Estimates, from a fitted model

Each compound, then its ML-estimated fundamental gap [electronvolts]
BaLu2PdO5 is 2.4
NaPr0.2Nd0.8Ga4S8 is 3.0
monoclinic Tl4CuSb2Cl12 (space group C2/m) is 1.7
Rb2NaScI6 is 2.8
Sr3Sb1.64Bi0.36 is 0.9
K2NiSe8 is 1.3
BaMn1.92Fe0.08P2 is 0.73
Cs0.3Tl0.7SnI3 is 1.9
Co0.25Ca0.75O is 3.1
K1.25Bi6.45Cr0.8Pb3.5Se15 is 0.51
Bi2K6Mn is 0.44
K0.48Rb0.52Cl is 8.2
As0.31P0.69 is 0.18
Ba3La2P4S16 is 3.6
Ca0.7Ba0.3Ce2S4 is 2.1
Ba1.88Ta14.1Sb0.9O32 is 1.0
EuLu1.96Nd0.04Se4 is 1.7
Cs2Sn0.91In0.07I5.93 is 1.2
Ca5Ga2P6 is 1.1
RbInTe2 is 1.9
PtSe3 is 0.9
As0.94Cr0.06PO5 is 3.6
rhombohedral EuNa2AlS4 (space group R3c) is 2.4
W0.98N0.02S2 is 2.1
Ti0.85V0.15O2 is 2.2
Rb3Sb3Se4Sn8Te18 is 0.8
orthorhombic ReFe4ClO8 (space group Pna21) is 1.9
GeInBTe4 is 0.8
Ba0.25Ca0.75Zn2P2 is 1.4
InCuAsSe4 is 1.2
K3VSe4 is 1.8
monoclinic Ti6H2Se13 (space group C2/m) is 0.27